Estimates from a network trained on simulations for known or invented materials (not first-principles results).

Task: estimate the ML-r2SCAN+rVV10 result for C16H18O2 [C2/c, No. 15].
Answer: average electron effective mass 4.6 m_0

Q: What does ML-r2SCAN+U give for Ca1 Hg1 Mn1 O4 [P-42m, No. 111]?
A: The bulk modulus is 118 GPa.

Task: estimate the ML-r2SCAN result for Cd3 F3 I1 O5 [Cmmm, No. 65].
Answer: ε∞ (r2SCAN) 3.40

Task: estimate the ML-r2SCAN+rVV10 result for a neutral Pt vacancy in Sn2Te13Ir4Pt7 [P4/mmm] (Pt-rich).
Answer: E_form 0.61 eV

Task: estimate the ML-r2SCAN+U result for O53 Ti25 W1 [C2, No. 5].
Answer: E_f -3.24 eV/atom

Task: estimate the ML-r2SCAN result for C3 Sn2 Ti5 [Cm, No. 8].
Answer: plasma frequency ωp 3.69 eV

Task: estimate the ML-r2SCAN+rVV10 result for amorphous Al0.43Sn0.42Zn0.15O1.635 (remark: a learned potential made the glass).
Answer: density ρ 5.23 g/cm³

Q: What does ML-r2SCAN give for Ga1 N1 Sc3 [Pnma, No. 62]?
A: The E_f is -1.25 eV/atom.

Q: What does ML-r2SCAN give for amorphous silicon scandium oxynitride (Sc/(Si+Sc) = 0.09, N/(N+O) = 0.1) (remark: a learned potential made the glass)?
A: The per-atom formation energy is -2.74 eV/atom.

Task: estimate the ML-r2SCAN result for ZnGaCo8Au2 [R3m].
Answer: bulk resistivity at room temperature 11.7 micro-ohm cm

Task: estimate the ML-r2SCAN result for Al5 Zr4 [I4/mmm, No. 139].
Answer: plasma frequency ωp 3.30 eV

Q: What does ML-r2SCAN give for SiO2/HfO2 (amorphous, oxide dipole layer with Ti/Nd = 75/25) (remark: a learned potential made the glass; this method failed a lab check; the HfO2 is largely crystalline)?
A: The ΔVt is -0.186 V.